Estimated by a model fitted to DFT

| compound | space group | system | theory | remark | result |
|---|---|---|---|---|---|
| bixbyite In2O3 | Ia-3 | Re on In's site next to Sc on In's site | ML-estimated HSE06 | shallow levels aren't counted | ε(4+/3+) − Ev 1.29 eV |
| o-HfO₂ | Pca2₁, no. 29 | Ta–K complex (Ta_Hf–Kᵢ) | estimated HSE06 | shallow levels aren't counted | ε(1+/0) − Ev 4.86 eV |